Surrogate-model predictions for known or invented materials.

crystal, method, remark, Schottky barrier Φn [eV]
MgAg/zinc oxide (0001) interface, ML-r2SCAN with HSE06 band edges, this method failed a lab check, -0.35